Machine-learned estimates follow: all values approximate what the named method would give, and none is a calculation or measurement. Some random noise has been added.

As for a complex of a Ti interstitial and a Ti interstitial in rhombohedral LaAlO3 (R-3c, #167), the binding energy (positive if they attract) (between neutral defects) with surrogate HSE06 comes out at 1.88 eV.
With surrogate HSE06, the binding energy (positive if they attract) (between neutral defects) for the Mn_i-N_i complex in β-silicon nitride (P63/m) is 4.9 eV.
Based on surrogate HSE06, the binding energy E_b (neutral pair from neutral constituents, positive if bound) for B on Hf's site next to F on O's site in HfO2 (Pca21) is estimated at 5.2 eV.
Modelling a complex of gallium-site cadmium and gallium-site rhenium in wurtzite GaN (P6<sub>3</sub>mc) with surrogate HSE06, one finds that the binding energy of the complex for neutral defects (> 0 is attractive) is about 1.18 eV.
The complex binding energy (> 0 is attractive) for neutral defects obtained with surrogate HSE06 for the (Se<sub>O</sub>–F<sub>O</sub>) defect complex in bixbyite diindium trioxide is 0.0 eV.
